Surrogate-model predictions

| Crystal | System | Theory | Remark | Result |
|---|---|---|---|---|
| zinc-blende boron arsenide | diffusion of B-site C via B vacancies, -2 charge state | ML-estimated r²SCAN | - | migration barrier 3.52 eV |
| monoclinic gallium oxide | Be(Ga)-P(Ga) complex | ML-predicted HSE | shallow levels aren't counted | E(2+/+) - E_VBM 0.5 eV |